Surrogate-model predictions

Crystal	Functional	Remark	Work of separation [J/m²]
P6/mmm MgB2(10-11) on Cmcm SrSn(111)	estimated r2SCAN+rVV10	-	1.23
TaTe4 (110) (P4/mcc) on top of LaGaO3 (001) (Pnma)	estimated r2SCAN+rVV10	this method failed a lab check: work of separation	0.34
TaNi3 (001) (Pmmn) on top of CoSn (20-21) (P6/mmm)	estimated r2SCAN+rVV10	-	3.35
P4/mbm V3B2(110) on P6/mmm TaB2(0001)	estimated r2SCAN+rVV10	-	6.3
LaNi2 (111) (Fd-3m) on top of PdCu3 (100) (Pm-3m)	estimated r2SCAN+rVV10	-	2.91
Sb (0001) on top of TiC (110) (rock salt type)	estimated r2SCAN+rVV10	this method has passed no lab check, and failed one on pairs that react	1.64
TaC (100) (Fm-3m) on top of ZrSe2 (0001) (P-3m1)	estimated r2SCAN+rVV10	this method failed a lab check: work of separation	0.92
HoMg (110) (Pm-3m) on top of TiSb2 (112) (I4/mcm)	estimated r2SCAN+rVV10	-	2.24
AuZn (100) (Pm-3m) on top of Cu (100) (Fm-3m)	estimated r2SCAN+rVV10	-	2.95
Pnnm PtO2(010) on Pnma LaGaO3(001)	estimated r2SCAN+rVV10	-	2.73
Fm-3m Th(100) on Cmc21 Rb2Se3(010)	estimated r2SCAN+rVV10	this method failed a lab check: work of separation	2.13
Ta (100) (Im-3m) on top of SrBi2O4 (100) (C2/m)	estimated r2SCAN+rVV10	this method failed a lab check: work of separation	2.07